- La4PTe3 [I4/mmm]: ML-r²SCAN+rVV10 total DOS at the Fermi energy 0.527 per eV per atom
- Ir2La [P6/mmm]: ML-r²SCAN+rVV10 total DOS at the Fermi energy 0.415 per eV per atom
- ThSb2 [P4/nmm]: ML-r²SCAN+rVV10 total DOS at the Fermi energy 0.372 per eV per atom
- BiMoRh2 [P4/mmm]: ML-DFT-r2SCAN total DOS at the Fermi energy 0.69 per eV per atom
- FeSe3 [Im-3m]: ML-r²SCAN+rVV10 total DOS at the Fermi energy 0.461 per eV per atom
- Sr32In3Sn [P-4m2]: ML-DFT-r2SCAN total DOS at the Fermi energy 0.62 per eV per atom
- CsIn5Te6 [P-3m1]: ML-r²SCAN+rVV10 total DOS at the Fermi energy 0.236 per eV per atom
- Sc2SiTe5 [P-31m]: ML-r²SCAN+rVV10 total DOS at the Fermi energy 0.291 per eV per atom